Surrogate-model predictions

| Crystal | Functional | Work of separation [J/m²] |
|---|---|---|
| I4/m Ti5Te4(100) on Pm-3m TmIn3(110) | ML-predicted r2SCAN+rVV10 | 1 |